Machine-learning estimates, not calculations

* ferroelectric orthorhombic HfO2, Hf monovacancy next to a vacant Hf site: ML-estimated HSE06 (remark: shallow levels aren't counted) E(0/-1) − E_VBM 1.62 eV
* 4H-SiC, interstitial Cr next to interstitial Cr: ML-estimated HSE06 binding energy in the neutral charge state 1.69 eV
* HfZrO4 [Pc], Mg_Zr-V_Hf complex, an ordered alloy: estimated HSE06 energy released by the reaction Mg_Zr(-2) + v_Hf(-1) → Mg_Zr–v_Hf(-3) 0.22 eV
* c-silicon, defect pair of Li in an interstitial position and vanadium in an interstitial position: ML-predicted HSE06 hybrid DFT binding energy Eb (energy cost of separating the pair) for neutral defects 0.65 eV
* BeO, Cl on the O site paired with a O vacancy in charge state +3, wurtzite: ML-r2SCAN kinetic barrier to long-range diffusion 2.67 eV
* theta-Al2O3, 1NN complex of the Be_Al substitutional defect with interstitial Cl: surrogate HSE06 (remark: shallow levels aren't counted) ε(0/-1) above the valence band maximum 3.27 eV
* wurtzite GaN [P63mc], Nb on Ga's site next to Sc on Ga's site: ML-HSE06 binding energy (positive if they attract) (Fermi level at the valence band's top) 0.2 eV
* zinc-blende GaAs, C atom occupying an As site next to a Mn_Ga substitution: ML-predicted HSE06 pair binding energy (C_As(-1) + Mn_Ga(-1) → C_As–Mn_Ga(-2)) -0.36 eV
* beta-Ga2O3, first-neighbour pair formed by an extra H atom between lattice sites and Te substituting for O: ML-estimated HSE06 (remark: shallow levels aren't counted) +5/+3 ionization level above the VBM 0.63 eV
* monoclinic ZrO2 [P21/c], vacancy on the Zr site next to an extra, interstitial Cr atom: ML-HSE06 (remark: shallow levels aren't counted) ε(-2/-3) − E_V 3.9 eV
* HfSiO4 [I41/amd], N substituting for O adjacent to substitutional Mo on the Si site: ML-predicted HSE06 binding energy (positive if they attract) (Fermi level at mid-gap) 1.66 eV